According to ML-r2SCAN with HSE06 band edges, antisite carbon on the nitrogen sublattice in triclinic C₁₂H₂₀N₂O₆ (P-1) (remark: further charges may be stable) has an E(+1/0) - E_VBM of 1.62 eV.
At the ML-HSE06 level, an antimony-on-tellurium substitution in B3 beryllium telluride (remark: further charges may be stable) shows an E(+1/0) - E_VBM of 0.06 eV.